Surrogate-model predictions

| compound | case | functional | migration barrier [eV] |
|---|---|---|---|
| rock salt zirconium(III) nitride | vacancy-assisted diffusion of substitutional Ge on Zr sites | ML-estimated DFT-r2SCAN | 2.93 |
| zinc blende gallium monophosphide | interstitial W diffusion, charge state 0 | surrogate DFT-r2SCAN | 1.16 |